Crystal; Symmetry; Functional; Remark; Predicted bandgap energy [eV]
BiYSr2Se5; C2, #5; ML-HSE06; -; 2.30
Be2CaGe2SbAs5; P1, #1; ML-DD-r2SCANH with spin-orbit coupling; -; 0.74
Al6Ba3Ge2O16; C2, #5; ML-HSE06; -; 5.70
Nb5GaSn2; I4/mcm; ML-HSE06; -; 0.00
CaAg6I12; R-3, #148; ML-HSE06; -; 0.00
SnCa4SrSi2O8I4; P1, #1; ML-HSE06; -; 4.49
Pt2KSe3; R-3m, #166; ML-HSE06; -; 1.59
Ir2VTbSb2; I-42d, #122; ML-HSE06; 4f levels left out; 1.02
PtKSe2; P3m1; ML-HSE06; -; 0.07
Sr2Tl2FeO2Te2; I4/mmm; ML-HSE06; -; 1.59
NaPOSe2; P21/m, #11; ML-HSE06; -; 2.87
Bi2O2(PoO3); Aem2; an ML model of an optimally tuned hybrid with spin-orbit coupling; -; 2.96
SrBi6V4O20; P-1; ML-HSE06; -; 4.08
RbAsF6 (rubidium hexafluoroarsenate); Pm-3m, #221; ML-HSE06; -; 7.99
K2BeS4; P21/c; ML-G0W0 with spin-orbit coupling; -; 4.35
Fe9Al2Ta6Sc; C2/m, #12; ML-HSE06; -; 0.00
Rb2Mg2H12PdW; P1, #1; ML-HSE06; -; 2.06
Rb12GaGe4VS18; Cm, #8; ML-HSE06; -; 2.34
Sc2Sr3O5Te; P4/mmm, #123; ML-G0W0 with spin-orbit coupling; -; 3.85
Li3Sc5P6S24; P1, #1; ML-HSE06; -; 3.03
HgPbSbO4; R32, #155; ML-HSE06; -; 1.78
Cs2SiCl6; Fm-3m, #225; ML-HSE06; -; 4.56
K10HgP4O16; P1, #1; ML-HSE06; -; 4.04
C17H12ClNO2; P-1, #2; ML-HSE06; -; 3.23
Ca2MgC6O6N6; R-3; ML-HSE06; -; 5.80
Sr11Nb8Fe3Cu6O39; I-4m2; ML-HSE06; -; 1.43
AlTl2RbF6; R-3m, #166; ML-HSE06; -; 5.84
Sb4As2Se3; P-3m1, #164; ML-HSE06+D3; -; 0.03
Sc2SiBr2; P-3m1, #164; ML-HSE06; -; 0.20
ZrMgTeO6; P312, #149; ML-HSE06; -; 4.45
CaCoSe2O8; C2/m, #12; ML-HSE06; -; 4.20
Al3Ga4LiAs6Te2; P-4m2, #115; ML-HSE06; -; 1.53